Estimates, from a fitted model

For each compound: ML-estimated forbidden gap [eV]; ML-estimated bulk modulus [GPa]
Na2Cd2Se3 (sodium cadmium selenide) | 2.12, 30.9
Pb3Bi2(SeCl4)2 | 2.12, 30.2
CdO0.75S0.25 | 1.87, 98
ErPt3S4 (erbium platinum sulfide) | 1.03, 129
CsLaCdSe3 (cesium lanthanum cadmium selenide) | 2.74, 21.8
CsBi intermetallic | 0.21, 13.3
Fe2S2.96O0.04 | 0.67, 57
Cs0.97Rb0.03VI3 (cesium rubidium vanadium iodide) | 2.25, 15.5
La2Zr1.97Ti0.03O7 | 4.75, 165
F4GdNa0.05Rb0.95 | 9.04, 54
Ca2MnV2ZnO10 | 1.89, 99
SrGeS2 (No. 62) | 2.22, 43.1
LuSeO | 1.57, 93
CaTe0.92Se0.08 | 3.59, 41.7
CsAlS1.6O0.4 | 4.50, 23.0
TeF6 | 6.89, 8.8
BiSiAg | 0.51, 51
Pb0.3Ge0.7Se | 0.90, 36.7
Rb2Cd0.08Hg5.92S7 | 1.60, 37.2
PrAgSe2 (praseodymium silver selenide) | 1.58, 57
CuCl0.99Br0.01 | 3.30, 39.3
EuYH3C0.8O7F0.2 | 3.54, 85
K0.04Cs0.96AuCl4 (potassium cesium gold chloride) | 2.38, 12.2
Rb0.25K0.75Cu3S2 | 1.47, 45.7